Surrogate-model predictions

θ-Al2O3, Ta on the Al sublattice in the first coordination shell of an extra H atom between lattice sites
functional: ML-estimated HSE06
remark: shallow levels aren't counted
energy of the 0/-1 transition above the valence band top: 5.91 eV